These calculated values have been blurred a little, so none is exact

We ran approximate HSE06 on the Ge_Al-O_i complex in α-Al2O3 and found that its ε(+2/+1) referenced to the valence band edge is 0.86 eV.